Surrogate-model predictions

* cubic V3Sb (111)/hexagonal Re (0001): ML-r2SCAN+rVV10 work of separation 4.62 J/m2
* tetragonal PdS (001)/tetragonal LaCuOS (001): ML-r2SCAN+rVV10 work of separation 1.51 J/m2